Predictions of a model fitted to DFT for real and hypothetical materials (not calculations)

With ML-HSE, we obtain for RbC5O3NH4S (C2) an electronic permittivity of 2.60.